Surrogate-model predictions for materials that may not exist (not first-principles results):

Compound	Symmetry	System	Method	Remark	Result
Li3Ag13Sb12O43	#31	-	ML-r²SCAN	-	estimated Eg 0.00 eV
a-Co49Zr21Ta19Mo11 (at.%)	-	-	ML-r²SCAN	a learned potential made the glass	formation energy 0.03 eV per atom
ThV4O12	Pbcn	(001) surface	ML-r²SCAN	-	E_surf 0.44 J/m^2
PbCu2O2	#15	V_O migration, ion charge: -2, path: the easiest	ML-HSE06 on a learned potential's paths	-	migration barrier 0.66 eV
InAlAs2(110)–platinum interface	-	-	ML-r²SCAN	-	interfacial energy γ -1.15 J/m^2
Ba2ScCo3IrO11	#166	-	ML-r2SCAN+U	without LO-TO splitting	top zone-centre optical mode 734 cm-1
Sc3Au2Sn	#65	-	ML-r²SCAN	-	formation energy from the elements -0.77 eV per atom
Fr2Ca3TlF9	#3	-	ML-r²SCAN	-	estimated Eg 5.41 eV
Ca4RhO6	R-3c	(11-20) surface, from the bulk band edges	ML-HSE06	-	ionization potential (IP) 4.29 eV
Zr3GeO8	#21	aluminum-for-zirconium substitution (Al_Zr)	an ML model of the study of a defect (r2SCAN, against HSE06's band edges)	further charges may be stable	defect formation energy at mid-gap under the most favorable growth conditions 0.68 eV
VAg2As2	#166	(11-23) slab	ML-r2SCAN+rVV10	-	work function Φ 4.76 eV
SnPdF5	Pmmm	-	ML-HSE06	-	estimated Eg 1.00 eV